Q: What does ML-r2SCAN meta-GGA give for the BFeGa(011) surface (Pmmm)?
A: The work function is 4.72 eV.

Task: estimate the ML model of the study of adsorption in HSE06+D4 (starting from r2SCAN's structures) result for the (100) surface of V2IrPd5 (Amm2).
Answer: adsorption energy of OH by HSE06+D4 -1.04 eV

Q: What does ML-HSE06 on a learned potential's paths give for Gd diffusion via vacancies in gadolinium aluminate (Pnma) (ion charge: 3, path: the easiest)?
A: The migration barrier is 4.38 eV.

Task: estimate the ML-HSE06 hybrid DFT result for Ba3Ca2O13Te3 (C2/c).
Answer: predicted band gap 3.48 eV

Task: estimate the ML-r2SCAN with HSE06's shift result for amorphous Sb23P12Te65 (remark: a learned potential made the glass; this method failed a lab check).
Answer: predicted Tauc gap 0.57 eV

Q: What does ML-r2SCAN+rVV10 give for barium molybdate (I41/a)?
A: The bulk modulus is 70 GPa.

Q: What does ML-r2SCAN meta-GGA give for the Au3Pd/ZrO2 interface, interfacial oxygen 7 nm⁻² (remark: a learned potential made the glass; this method failed a lab check)?
A: The effective work function is 6.27 eV.

Q: What does ML-r2SCAN meta-GGA give for the V_S^{0} defect in Li2NaS6Sc3 (C2/m) (under sulfur-rich conditions)?
A: The formation energy is 4.43 eV.

Task: estimate the ML-r2SCAN meta-GGA result for the Mo6O(132) surface (C2/c).
Answer: surface energy 2.53 J/m2

Task: estimate the ML-r2SCAN meta-GGA result for SiLaTaON glass (25.7 at.% Si, 9.2 at.% La, 3.5 at.% Ta, 37 at.% O and 24.6 at.% N) (remark: a learned potential made the glass).
Answer: formation energy -2.32 eV/atom

Task: estimate the ML-r2SCAN meta-GGA result for RbRhS2 (P21/m).
Answer: shear modulus 33.1 GPa

Task: estimate the ML-r2SCAN meta-GGA result for Ta2CuB6 (P6/mmm).
Answer: formation energy -0.42 eV/atom

Task: estimate the ML-r2SCAN with HSE06 band edges result for Ni2B/AlAs (110) (remark: this method failed a lab check).
Answer: electron barrier 0.82 eV

Task: estimate the ML-r2SCAN+rVV10 result for AgMg (110) deposited on Pd-terminated PdCoO2 (0001) (remark: this method failed a lab check).
Answer: work of separation 4.10 J/m²

Q: What does ML-r2SCAN+rVV10 give for PbP2Te4 in bilayer form (remark: this method failed a lab check)?
A: The work of separation is 0.329 J/m².

Q: What does ML-RPBE give for the Cu3Zr2(110) surface (Fdd2)?
A: The adsorption energy of H by RPBE is -0.85 eV.

Q: What does ML-r2SCAN meta-GGA give for amorphous Sr68Ga32 oxynitride with 39% N (remark: a learned potential made the glass)?
A: The formation energy is -1.93 eV/atom.

Task: estimate the ML-r2SCAN+rVV10 result for S-Te-Ge glass (36 at.% Te and 22 at.% Ge, balance S) (remark: a learned potential made the glass).
Answer: density 4.01 g/cm³

Task: estimate the ML-r2SCAN+rVV10 result for Si:H glass (50 at.% H, 1.848 g/cc) (remark: a learned potential made the glass).
Answer: Young's modulus 52.2 GPa

Q: What does ML-r2SCAN meta-GGA give for the BPd2Sc(110) surface (Fm-3m)?
A: The adsorption energy of NH3 by r2SCAN is -1.10 eV.

Task: estimate the ML-r2SCAN meta-GGA result for AlON glass (45 at.% Al, 30.3 at.% O and 24.8 at.% N) (remark: a learned potential made the glass).
Answer: static dielectric constant 9.3

Q: What does ML-HSE06+SOC give for In0.0625Al0.5Ga0.4375As0.875P0.125/Al0.125Ga0.875As on GaP0.5625Sb0.4375(110) (remark: this method failed a lab check)?
A: The hole barrier from the first layer into the second is -0.24 eV.

Task: estimate the ML model of a dielectric-dependent hybrid+SOC result for the PbTiO3/YIn0.75Lu0.25O3 heterojunction, strained to SrSn0.25Ti0.75O3 (001) (remark: this method failed a lab check).
Answer: electron barrier from the first layer into the second 2.05 eV

Task: estimate the ML-HSE06 on a learned potential's paths result for Al diffusion via vacancies in Al2O4Sn (I4/mmm) (ion charge: 2, path: the easiest).
Answer: migration barrier 1.60 eV

Task: estimate the ML-RPBE result for the Al12Ga4SSe15(100) surface (I-43m).
Answer: adsorption energy of N by RPBE 0.47 eV

Q: What does ML-HSE06 hybrid DFT give for As2Cs2K3Ni (P63/mmc)?
A: The predicted band gap is 0.36 eV.

Task: estimate the ML-PBEsol+U result for CrGeO3 (P-3).
Answer: static dielectric constant 9.1

Task: estimate the ML-r2SCAN meta-GGA result for the BiNiOY(110) surface (P4/nmm).
Answer: work function 3.69 eV

Task: estimate the ML-r2SCAN meta-GGA result for the Cu6YZr2(21-30) surface (P6/mmm).
Answer: adsorption energy of OOH by r2SCAN 1.51 eV

Q: What does ML-HSE06 hybrid DFT give for As on S's site in AgScP2S6 (P-31c) (remark: further charges may be stable)?
A: The transition level above valence band (0/-1) is 1.35 eV.

Task: estimate the ML model of a dielectric-dependent hybrid+SOC result for SrHf0.5Ti0.5O3/KNb0.5Sb0.5O3 on KTaO3(001) (remark: this method failed a lab check).
Answer: hole barrier from the first layer into the second 0.22 eV

Q: What does ML-r2SCAN meta-GGA give for Pb3Ta4O13 (R3m)?
A: The bulk modulus is 135 GPa.